Rough figures, taken from calculations and perturbed at random

A complex of a C_Ga substitution and S at a N site in wurtzite GaN was studied in approximate HSE06 (remark: the host may rearrange around C_Ga–S_N(0)), where its binding energy of the neutral pair equals 1.33 eV.
Within approximate HSE06, carbon replacing an arsenic atom next to silicon replacing an indium atom in CuAu-type InGaAs2 (an ordered alloy) (remark: C_As–Si_In(0) can rearrange into a lower defect) is found to have a binding energy (positive if they attract) (between neutral defects) of 0.52 eV.
Interstitial In [+1] in zinc-blende ZnS was studied in approximate r2SCAN, where its hopping barrier for long-range diffusion (in all three dimensions) equals 0.56 eV.
N on Se's site next to Nb on W's site in 2H-WSe2 was studied in approximate HSE06, where its stabilization energy of the pair in N_Se(-1) + Nb_W(-1) → N_Se–Nb_W(-2) equals -0.68 eV.
Within approximate HSE06, a single P atom replacing Si and F substituting for O on neighbouring sites in ZrSiO4 in I41/amd (remark: some electrons of F_O–P_Si(-4) may be the host's own; the host may rearrange around F_O(-1); some electrons of P_Si(-3) may be the host's own) is found to have a binding energy (positive if they attract) (F_O(-1) + P_Si(-3) → F_O–P_Si(-4)) of 1.79 eV.
The Ba_Hf substitutional defect in the first coordination shell of the La_Hf substitutional defect in monoclinic HfO2 was studied in approximate HSE06, where its binding energy of the pair in charge state -3 equals -0.12 eV.
A nearest-neighbor pair of a hydrogen atom at an interstitial site and a vacancy on the silicon site in α-quartz SiO2 in P3221 was studied in approximate HSE06 (remark: v_Si–H_i(-3) may not be converged), where its ε(-2/-3) − E_V equals 3.85 eV.
Within approximate HSE06, S on the As sublattice with Si at a site normally held by Ga as its nearest neighbour in zinc-blende GaAs is found to have a complex binding energy, S_As(+1) + Si_Ga(+1) → S_As–Si_Ga(+2) of -0.47 eV.
Within approximate HSE06, the Si_Hf substitutional defect in the first coordination shell of interstitial O in HfZrO4 in Pc (an ordered alloy) is found to have a binding energy (attraction positive) for Si_Hf(0) + O_i(-2) → Si_Hf–O_i(-2) of 0.59 eV.
Within approximate HSE06, magnesium on the indium site next to an extra, interstitial fluorine atom in bixbyite In2O3 (remark: Mg_In–F_i can rearrange into a lower defect) is found to have a ε(-1/-2) referenced to the valence band edge of 2.04 eV.
W on In's site next to a vacancy of Ga in crystalline InGaZnO4, with Ga and Zn ordered in rows was studied in approximate HSE06 (remark: W_In–v_Ga can rearrange into a lower defect), where its +2/+1 level relative to the VBM equals 0.8 eV.
Within approximate HSE06, hafnium migration by the interstitial mechanism in GaP in F-43m (zinc-blende, charge +4) is found to have an energy barrier for diffusion (excluding formation) (in all three dimensions) of 2.46 eV.
Within approximate HSE06, a nearest-neighbor pair of the O vacancy and an Al_Ge substitution in alpha-quartz GeO2 (remark: a lower state of Al_Ge–v_O(+2) may be missing) is found to have a binding energy (Fermi level at the host's own trapped hole's level) of 0.01 eV.
Within approximate HSE06, mobile interstitial Na [+1] in TiO2 (rutile) is found to have a migration barrier (along [0 0 1]) of 0.37 eV.
C substituting for P in the first coordination shell of substitutional Be on the In site in zinc-blende InP in F-43m was studied in approximate HSE06, where its -1/-2 charge-state transition energy above the VBM equals 0.62 eV.
One B atom in place of a host Si atom and the O_i defect on neighbouring sites in 4H-SiC was studied in approximate HSE06 (remark: B_Si–O_i can rearrange into a lower defect), where its binding energy (attraction positive) for B_Si(-1) + O_i(+1) → B_Si–O_i(0) equals 1.52 eV.